Predictions of a model fitted to DFT for real and hypothetical materials (not first-principles results)

ML-DD-RSH-CAM predicts that Hf-site Nb in BaHf₂O₅ (barium hafnium oxide) [No. 12] (remark: further charges may be stable) has a (+/0) donor level above the valence band of 4.43 eV.

ML-r²SCAN with HSE06 band edges predicts that Sr-site Li in Sr₂Si (strontium silicide) [No. 62] (remark: further charges may be stable) has a (0/-) acceptor level above the valence band of 0.01 eV.

ML-r²SCAN+rVV10 gives the Mn-Ga compound Mn₃Ga [No. 223] a compression modulus of 79 GPa.

ML-r²SCAN predicts that Pr₂SiO₄CN₂ [No. 2] (remark: without LO-TO splitting) has a highest Γ-point phonon frequency of 2110 cm-1.

ML-r²SCAN gives the (112) surface plane of BaCa₂Zn₂Si₂ (barium calcium zinc silicide) [No. 115] a WF of 2.97 eV.

ML-r²SCAN gives the (001) surface of Sr2InZn3 [Cm] a H adsorption energy (r2SCAN) of -0.35 eV.

an ML model of a dielectric-dependent hybrid+SOC predicts that the PbHfO₃–SrZrO₃ heterointerface grown on Sr₀.₅Ca₀.₅Hf₀.₂₅Sn₀.₇₅O₃(001) (remark: this method failed a lab check) has an Ec(SrZrO₃) - Ec(PbHfO₃) of 1.29 eV.

ML-r²SCAN gives MgGa2SeS3 [P-1] a predicted bandgap of 2.44 eV.